SnTi3O8 (space group P-1, triclinic), (011) facet; ML-r2SCAN+rVV10; ionization potential: 8.0 eV